A (110)-oriented surface of tetragonal Ca2MgPd (space group P4/mmm) was studied in ML-r2SCAN, where its surface energy per unit area equals 0.64 J/m2.
Within ML-r2SCAN, a (201)-oriented surface of monoclinic Ni4Rh2Pt3 (space group C2/m) is found to have a surface energy per unit area of 2.08 J/m2.
A (1-11)-oriented surface of triclinic RbMgSe2S (space group P-1) was studied in ML-r²SCAN+rVV10, where its surface energy per unit area equals 0.31 J/m2.
The (110) surface of InGa2AlO6 (space group C2/c) was studied in ML-r2SCAN, where its surface energy per unit area equals 1.10 J/m2.
Within ML-r²SCAN+rVV10, the (100) surface of K7O2I3 (space group Cmmm) is found to have a surface energy per unit area of 0.28 J/m2.
Within ML-r2SCAN, a (130)-oriented surface of orthorhombic strontium tin oxide (SrSnO3) (space group Cmcm) is found to have a surface energy per unit area of 0.95 J/m2.
Within ML-r²SCAN+rVV10, the (010) surface of MnBiO2 (space group Ibam) is found to have a surface energy per unit area of 0.50 J/m2.
Within ML-r2SCAN, the (11-20) surface of Zn17W18TaN36 (space group P-3m1) is found to have a surface energy per unit area of 2.29 J/m2.
A (010)-oriented surface of orthorhombic Ta2SO7 (space group Pmn21) was studied in ML-r²SCAN+D4, where its surface energy per unit area equals 0.61 J/m2.
Within ML-r²SCAN+rVV10, a (-111)-oriented surface of triclinic ZrCuAgTeS4 (space group P-1) is found to have a surface energy per unit area of 0.42 J/m2.
The (311) surface of Sc3CuSe (space group Cmcm) was studied in ML-r2SCAN, where its surface energy per unit area equals 1.09 J/m2.
Within ML-r²SCAN+rVV10, a (001)-oriented surface of tetragonal Sr3Ca8TiNb3O13 (space group P4/nmm) is found to have a surface energy per unit area of 0.70 J/m2.
A (010)-oriented surface of orthorhombic Ba3HgIn (space group Pmc21) was studied in ML-r²SCAN+rVV10, where its surface energy per unit area equals 0.46 J/m2.
Within ML-r2SCAN, a (01-18)-oriented surface of rhombohedral Y4Sc3Se (space group R-3m) is found to have a surface energy per unit area of 0.93 J/m2.
Within ML-r2SCAN, a (001)-oriented surface of orthorhombic Fr2ZnSnO4 (space group C2221) is found to have a surface energy per unit area of 0.44 J/m2.
A (001)-oriented surface of orthorhombic Al2H (space group Cmcm) was studied in ML-PBEsol, where its surface energy per unit area equals 0.72 J/m2.